Estimated by a model fitted to DFT

orthorhombic In4Se3(010) on top of cubic TiPtGe(100) by ML-r2SCAN+rVV10 => work of separation W_sep 1 J/m^2
orthorhombic NiGe(101) on top of L12 ScRh3(110) by ML-r2SCAN+rVV10 => work of separation W_sep 3.88 J/m^2
half-Heusler ZrCoBi(100) on top of tetragonal K2UO4(001) by ML-r2SCAN+rVV10 => work of separation W_sep 0.98 J/m^2
rock-salt LaBi(100) on top of C15 LuIr2(100) by ML-r2SCAN+rVV10 => work of separation W_sep 2.1 J/m^2